Neural-network predictions for possibly hypothetical materials (not calculations):

ML-r²SCAN run on Ga2TiIrCa in P4/nmm finished: reflectivity at the dip = 49.3 %
ML-r²SCAN run on CuPt4Mg5 in P4/mmm finished: reflectivity at the dip = 61.3 %
ML-r2SCAN+rVV10 run on HgAg2SiTe2S2 in Fmm2 finished: reflectivity at the dip = 26.9 %
ML-r²SCAN run on CaNiGe2Sn in I4mm finished: reflectivity at the dip = 51.3 %
ML-r²SCAN run on La4AuRu in P21/c finished: reflectivity at the dip = 48.9 %
ML-r²SCAN run on Sn3AgRh4Ca2 in P-4m2 finished: reflectivity at the dip = 49.7 %
ML-r²SCAN run on Nb4Ta4Ge2As3P3 in Pm finished: reflectivity at the dip = 46.1 %
ML-r²SCAN run on V4HfSc3N8 in R-3m finished: reflectivity at the dip = 28.6 %
ML-r²SCAN run on Ba8In4Si3IrPd3Ru in Amm2 finished: reflectivity at the dip = 39.2 %
ML-r²SCAN run on PdMg4Ag in P-42m finished: reflectivity at the dip = 67.0 %
ML-r²SCAN run on CsMn(SeN)3 in Fm-3m finished: reflectivity at the dip = 15.3 %
ML-r²SCAN run on Ba3NaSi23 silicon clathrate finished: reflectivity at the dip = 24.0 %
ML-r2SCAN+rVV10 run on Lu3NiRhIn4 in P-6 finished: reflectivity at the dip = 46.6 %
ML-r²SCAN run on Zn12ZrY2Sr6Ba3 in R3m finished: reflectivity at the dip = 50.5 %
ML-r2SCAN+rVV10 run on Sr2S3Ga4 in I4/mmm finished: reflectivity at the dip = 31.0 %
ML-r²SCAN run on Lu5Ge3Au in P6_3/mcm finished: reflectivity at the dip = 44.1 %
ML-r²SCAN run on Ni5TiSc2B2 in P4/mbm finished: reflectivity at the dip = 43.1 %
ML-r²SCAN run on AuCu2Sc3 in P-3m1 finished: reflectivity at the dip = 26.8 %
ML-r²SCAN run on Ir3LaC2 in Imma finished: reflectivity at the dip = 44.9 %
ML-r²SCAN run on CaIr9Nb2 in P4/mmm finished: reflectivity at the dip = 56.3 %
ML-r²SCAN run on Sc3Nb4Al2Mo6Ru25 in F-43m finished: reflectivity at the dip = 63.5 %
ML-r²SCAN run on In2Pd3Ir in P-3m1 finished: reflectivity at the dip = 47.9 %
ML-r²SCAN run on Nb4AlGeC2 in P-6m2 finished: reflectivity at the dip = 44.8 %
ML-r²SCAN run on Sr5Ag5Zn2 in C2/m finished: reflectivity at the dip = 59.7 %